ML-r²SCAN predicts that a (113)-oriented RhCu₄TeCs₆ surface [Pmmm] has a γ_surf of 0.2 J/m2.
ML-r²SCAN predicts that the (001) surface of TaWPt [P4/nmm] has a γ_surf of 2.1 J/m2.
ML-r²SCAN+rVV10 gives a (011)-oriented Sn₃O₂S surface [Immm] a γ_surf of 0.3 J/m2.
ML-r²SCAN predicts that a (112)-oriented Gd₄MnO₈ surface [Cmmm] has a γ_surf of 1.1 J/m2.
ML-r²SCAN predicts that a (100)-oriented Ba₂ScBiO₆ surface [P2₁/c] has a γ_surf of 1.2 J/m2.
ML-r²SCAN gives the (11-20) surface of Ag6VF12 [R-3] a γ_surf of 0.2 J/m2.
ML-r²SCAN predicts that the (201) surface of DyMg2In3 [Cmmm] has a γ_surf of 0.8 J/m2.
ML-r²SCAN gives a (100)-oriented HfCuZr surface [Pnma] a γ_surf of 2.0 J/m2.
ML-r²SCAN gives a (111̄)-oriented Mg₁₅Hg₈NiTe₈Se₁₆ surface [P1] a γ_surf of 0.4 J/m2.
ML-r²SCAN gives a (010)-oriented Li₂YBSe₂O₁₀ surface [P1̄] a γ_surf of 0.4 J/m2.
ML-PBEsol predicts that a (0001)-oriented Ti₆BN surface [P3̄1c] has a γ_surf of 2.3 J/m2.
ML-r²SCAN+rVV10 predicts that the (10-1) surface of CsNa4Br5 [C2/m] has a γ_surf of 0.2 J/m2.
ML-r²SCAN+rVV10 predicts that a (110)-oriented InTe₁₂Ir₄Pd₅ surface [F4̄3m] has a γ_surf of 0.8 J/m2.
ML-r²SCAN predicts that a (001)-oriented ZrRuTe surface [P4/nmm] has a γ_surf of 0.1 J/m2.
ML-r²SCAN predicts that a (110)-oriented CaSO₄ surface [Cmcm] has a γ_surf of 0.5 J/m2.
ML-r²SCAN+U gives a (100)-oriented BaAuO₂ surface [C2/m] a γ_surf of 0.5 J/m2.
ML-r²SCAN+rVV10 gives a (112̄0)-oriented Tl₃SbO₃ surface [R3m] a γ_surf of 0.3 J/m2.
ML-r²SCAN gives a (332)-oriented Th₂Pt surface [I4/mcm] a γ_surf of 1.3 J/m2.
ML-r²SCAN+rVV10 predicts that a (100)-oriented Ba₅Bi₃O surface [Fmmm] has a γ_surf of 0.5 J/m2.
ML-r²SCAN+rVV10 gives the (100) surface of K3SI [Pnma] a γ_surf of 0.3 J/m2.
ML-r²SCAN+rVV10 gives a (010)-oriented SiH₆C₉SF₃ surface [Pm] a γ_surf of 0.1 J/m2.
ML-r²SCAN gives a (213)-oriented HfNi₈ surface [I4/mmm] a γ_surf of 2.4 J/m2.
ML-r²SCAN predicts that a (110)-oriented InTi₂O₅ surface [Cmcm] has a γ_surf of 0.7 J/m2.
ML-r²SCAN gives a (011̄1)-oriented LuAg₆Sb₂ surface [P3m1] a γ_surf of 0.7 J/m2.
ML-r²SCAN gives a (100)-oriented NbNiTc₂ surface [Fm3̄m] a γ_surf of 2.7 J/m2.
ML-r²SCAN predicts that a (101̄2)-oriented Mn₃Si₂Se₆ surface [P3̄1c] has a γ_surf of 0.4 J/m2.
ML-r²SCAN gives a (112̄0)-oriented Ba₃Co₂O₆ surface [R3̄c] a γ_surf of 0.7 J/m2.
ML-r²SCAN+rVV10 gives the (01-12) surface of La2EuO3 [P-3m1] a γ_surf of 1.0 J/m2.
ML-r²SCAN predicts that the (10-12) surface of SrZn2Sb2 [P-3m1] has a γ_surf of 0.4 J/m2.
ML-r²SCAN predicts that a (0001)-oriented Ba₆Ca₃SiSb₂N₂ surface [P3̄m1] has a γ_surf of 0.4 J/m2.
ML-r²SCAN predicts that the (011) surface of KTaO3 [P21/c] has a γ_surf of 0.5 J/m2.
ML-r²SCAN+rVV10 predicts that the (010) surface of CsMg2GaS4 [Pc] has a γ_surf of 0.5 J/m2.